GaDy4SbS9 in Aea2 by ML-HSE -> high-frequency dielectric constant 6.79
AcTl3S3 in P63/mmc by ML-r²SCAN -> r2SCAN high-frequency relative permittivity 6.84
Al2HgTe4 in Pmn21 by ML-r²SCAN -> r2SCAN high-frequency relative permittivity 8.1
Sr3O2Te in I4/mmm by ML-r²SCAN -> r2SCAN high-frequency relative permittivity 4.47
Al6Se6I3BrCl2 in Cm by ML-r2SCAN and r2SCAN+rVV10 -> high-frequency dielectric constant 4.02
Mg2IrH5 in P1 by ML-r²SCAN -> high-frequency dielectric constant 6.20
Sr2GeH2Se4O12 in P1 by ML-r2SCAN and HSE06 -> high-frequency dielectric constant 3.04
CsGeBr3 in Pm-3m by ML-r2SCAN and r2SCAN+rVV10 -> high-frequency dielectric constant 7.71
InMgAgF6 in P-31c by ML-r2SCAN+U and HSE06 -> high-frequency dielectric constant 2.14
SnNbMn2KP13 in P212121 by ML-r²SCAN -> high-frequency dielectric constant 14.2
InZnAsS in Pmn21 by ML-r²SCAN -> r2SCAN high-frequency relative permittivity 8.2
CdIn8Hg3S16 in I4/mmm by ML-r2SCAN and r2SCAN+rVV10 -> high-frequency dielectric constant 7.41
Sn2Sr2BaGeSe3S4 in C2/m by ML-r²SCAN -> r2SCAN high-frequency relative permittivity 7.59
Zn8Cd2Ga2Te11S in C2 by ML-HSEsol -> high-frequency dielectric constant 7.71
Ag3VY2Te2Se5 in R3m by ML-r²SCAN -> high-frequency dielectric constant 9.3
NiZnF4 in Cmmm by ML-HSE -> high-frequency dielectric constant 2.36
Ni18AlMg12NaO32 in Pnma by ML-r²SCAN -> r2SCAN high-frequency relative permittivity 4.48
Nb2FeAg2RbO8 in P-3 by ML-r2SCAN+U and HSE06 -> high-frequency dielectric constant 4.12
MgFeRhO4 in P4122 by ML-HSE06, on the structure from r2SCAN+U -> high-frequency dielectric constant 4.94
TlYO4·3H2O in P63mc by ML-HSE -> high-frequency dielectric constant 3.12
Y11Al20WO48 in F222 by ML-HSE -> high-frequency dielectric constant 3.50
Ag2Y5Li3Te5S5 in C2/m by ML-HSE -> high-frequency dielectric constant 6.59
CrKAs2O7 in P-1 by ML-r2SCAN+U and HSE06 -> high-frequency dielectric constant 3.06
FrLi5B2O6 in C2/c by ML-r²SCAN -> high-frequency dielectric constant 2.69
Cr4MnZnSe8 in F-43m by ML-HSE -> high-frequency dielectric constant 8.9
SnSc2S4 in Pnma by ML-r²SCAN -> r2SCAN high-frequency relative permittivity 9.0
RbTcO3S in P21/c by ML-HSE -> high-frequency dielectric constant 2.98
SrBi2O6 in P63/mcm by ML-HSE -> high-frequency dielectric constant 3.76
ZnCaSrAsP in Cmc21 by ML-HSE -> high-frequency dielectric constant 8.4
Po6TeSe2S3 in C2 by ML-HSE06, on the structure from r2SCAN+rVV10 -> HSE06 electronic dielectric constant 20.4
Hf2Se3S3 in Cmc21 by ML-HSE -> high-frequency dielectric constant 7.28
BeSnTePd2SeO12 in R3m by ML-r²SCAN -> high-frequency dielectric constant 5.96